| formula | space group | case | method | remark | result |
|---|---|---|---|---|---|
| Im-3m Mo(110) on Fm-3m TaN(100) | - | - | ML-r2SCAN+rVV10 | this method failed a lab check | work per unit area to separate the interface into two free surfaces 3.91 J m⁻² |
| ordered In$_{0.6}$Ga$_{0.4}$ | P4/mbm, no. 127 | (201) surface | ML-r2SCAN | - | work function Φ 4.01 eV |
| a-Te$_{0.58}$Si$_{0.17}$S$_{0.14}$As$_{0.11}$ | - | - | ML-r2SCAN | a learned potential made the glass | static relative permittivity 16.1 |
| SrVO$_{2}$(SeO$_{3}$)F | Pbca, no. 61 | point defect Cl$_\text{O}$ | ML-HSE06 | further charges may be stable | trap level E$_{t}$ − E$_{v}$ (+/0) 2.86 eV |
| GdYBi$_{6}$O$_{12}$ | R-3, no. 148 | (21-34) surface | an ML model of the study of adsorption in HSE06+D4 (starting from r2SCAN's structures) | - | HSE06-D4 adsorption energy of OH 1.34 eV |
| NiSeO$_{3}$ bilayer | - | - | ML-r2SCAN+rVV10 | this method failed a lab check | energy per unit area required to separate the layers 0.344 J m⁻² |
| CaIrZnAl$_{2}$ | I4/mmm, no. 139 | - | ML-r2SCAN | - | rigidity modulus 34.8 GPa |
| Cu$_{3}$RbF$_{5}$ | P4/mmm, no. 123 | - | ML-r2SCAN | - | rigidity modulus 18.4 GPa |
| Al$_{3}$Mo$_{3}$C$_{5}$ | Cm, no. 8 | - | ML-r2SCAN | - | formation energy from the elements -0.12 eV per atom |
| tetragonal CuBSe$_{2}$(101) covered by β-Zr$_{2}$N$_{2}$S(0001) | - | - | ML-r2SCAN+rVV10 with HSE06 band edges | - | valence band offset (Zr$_{2}$N$_{2}$S relative to CuBSe$_{2}$) -0.85 eV |
| Lu2Cr2C3 | C2/m | - | ML-r2SCAN | - | electron-phonon resistivity at 300 K 69 μΩ·cm |
| β-Ba$_{2}$TiO$_{4}$(001) covered by TiSi2-type RuAl$_{2}$(111), coincidence cell 2 | - | - | ML-r2SCAN+rVV10 with HSE06 band edges | - | valence band offset (RuAl$_{2}$ relative to Ba$_{2}$TiO$_{4}$) 4.20 eV |
| ZrSi on top of amorphous HfO$_{2}$ | - | - | ML-r2SCAN | a learned potential made the glass | unrelaxed work of separation 2.36 J m⁻² |
| Cs$_{6}$Ba$_{3}$Sr$_{12}$Ge$_{2}$O$_{22}$ | R-3m, no. 166 | point defect O$_\text{i}$ | ML-HSE06 | further charges may be stable | trap level E$_{t}$ − E$_{v}$ (+/0) 0.43 eV |
| a-P$_{0.41}$Mg$_{0.39}$Hf$_{0.14}$Zr$_{0.06}$O$_{1.81}$ | - | - | ML-r2SCAN+rVV10 | a learned potential made the glass | formation energy E$_{f}$ -2.99 eV per atom |
| CaTiO$_{3}$/KNbO$_{3}$, pseudomorphic on LSAT(001) | - | - | an ML model of a dielectric-dependent hybrid + SOC | this method failed a lab check | valence band offset (CaTiO$_{3}$ relative to KNbO$_{3}$) 0.05 eV |